ML-r2SCAN predicts that Ga(TaO₃)₃ [No. 9] has an effective e_33 along the optimum direction of 1.66 C/m². ML-r2SCAN gives Bi2GeO5 [Cmc21] an effective e_33 along the optimum direction of 3.18 C/m². ML-r2SCAN gives TiScTaO₆ [No. 102] an effective e_33 along the optimum direction of 0.48 C/m². ML-r2SCAN+U and HSE06 predicts that NbV2O6 [P1] has an effective e_33 along the optimum direction of 1.73 C/m². ML-r2SCAN predicts that YInWO₆ [No. 102] has an effective e_33 along the optimum direction of 0.47 C/m². ML-r2SCAN gives Y₂GeWO₈ [No. 25] an effective e_33 along the optimum direction of 1.46 C/m². ML-r2SCAN gives BaRhNbO₆ [No. 5] an effective e_33 along the optimum direction of 0.58 C/m². ML-r2SCAN+U gives Sr₂Mo₃O₈ [No. 186] an effective e_33 along the optimum direction of 0.35 C/m². ML-r2SCAN+rVV10 and r2SCAN gives HgB₂S₄ [No. 82] an effective e_33 along the optimum direction of 0.39 C/m². ML-r2SCAN+U and HSE06 gives Ag₂MnSiO₄ [No. 7] an effective e_33 along the optimum direction of 0.61 C/m². ML-r2SCAN+U and HSE06 gives Ca(BrO₃)₂ [No. 186] an effective e_33 along the optimum direction of 0.51 C/m². ML-r2SCAN predicts that Y₃AlS₆ [No. 36] has an effective e_33 along the optimum direction of 0.10 C/m². ML-r2SCAN gives ordered Mg₀.₅Cd₀.₅SiAs₂ [No. 82] an effective e_33 along the optimum direction of 0.08 C/m². ML-r2SCAN gives Y₃GdO₆ [No. 36] an effective e_33 along the optimum direction of 0.38 C/m². ML-r2SCAN+rVV10 and r2SCAN predicts that CuZn₂SbTe₄ [No. 121] has an effective e_33 along the optimum direction of 0.08 C/m². ML-r2SCAN+rVV10 and r2SCAN gives Mg4Te3S [P-43m] an effective e_33 along the optimum direction of 0.24 C/m².